Predictions of a model fitted to DFT for real and hypothetical materials:

Cu2 Fe1 Mg1 (I-4m2, no. 119) by ML-DFT-r2SCAN → plasma frequency 6.10 eV
MgHf2Au4Mn4 (Immm) by ML-DFT-r2SCAN → plasma frequency 2.69 eV
Rh2MnAl4 (P4/mmm) by ML-DFT-r2SCAN → plasma frequency 4.33 eV
Pt6Au2B (Fm-3m) by ML-DFT-r2SCAN → plasma frequency 5.27 eV
Y2Mo4Zn3Ta3 (C2/c) by ML-DFT-r2SCAN → plasma frequency 2.56 eV
Ba1 La4 N2 Sr1 Th2 (P-1, no. 2) by ML-r2SCAN+rVV10 → plasma frequency 2.23 eV
Cr7 N16 Pt2 Ta3 Y1 (Imma, no. 74) by ML-DFT-r2SCAN → plasma frequency 1.57 eV
Ca3 Ir2 Mn2 Ru2 (Pmc21, no. 26) by ML-DFT-r2SCAN → plasma frequency 2.26 eV
Ba6 Cu1 Rh1 Si1 (P321, no. 150) by ML-DFT-r2SCAN → plasma frequency 1.30 eV
Ge3 Ir4 Sb1 Sr2 (P-4m2, no. 115) by ML-DFT-r2SCAN → plasma frequency 3.67 eV
As1 Te3 Th3 (P21/m, no. 11) by ML-r2SCAN+rVV10 → plasma frequency 2.52 eV
Ir9 Nb1 Ta2 (Fd-3m, no. 227) by ML-DFT-r2SCAN → plasma frequency 4.81 eV
In6 La1 Sc5 (Immm, no. 71) by ML-DFT-r2SCAN → plasma frequency 2.99 eV
Al3 Mg6 Sr2 (P-62m, no. 189) by ML-DFT-r2SCAN → plasma frequency 3.70 eV
LaCr3Ga3N8 (Pmm2) by ML-DFT-r2SCAN → plasma frequency 1.08 eV
Au2 Li1 Tl1 (Cmcm, no. 63) by ML-DFT-r2SCAN → plasma frequency 5.48 eV
In2 Na1 Pb2 Pd1 (Cm, no. 8) by ML-DFT-r2SCAN → plasma frequency 4.39 eV
Al3 Ge2 Hf3 Ir1 (P-62m, no. 189) by ML-DFT-r2SCAN → plasma frequency 3.14 eV
Al2 Ni1 Rh4 Zn1 (P4/mmm, no. 123) by ML-DFT-r2SCAN → plasma frequency 4.28 eV
Ga2 La13 (P-1, no. 2) by ML-DFT-r2SCAN → plasma frequency 1.72 eV
Al1 Cu2 Hf2 In1 Pt2 (P-4m2, no. 115) by ML-DFT-r2SCAN → plasma frequency 3.56 eV
Ag3 Ba2 Ge1 (Pmm2, no. 25) by ML-DFT-r2SCAN → plasma frequency 3.02 eV
As2 Co4 Fe1 Mn3 (I4/mmm, no. 139) by ML-DFT-r2SCAN → plasma frequency 3.43 eV
B4 Ca2 Ni5 (C2/m, no. 12) by ML-DFT-r2SCAN → plasma frequency 2.85 eV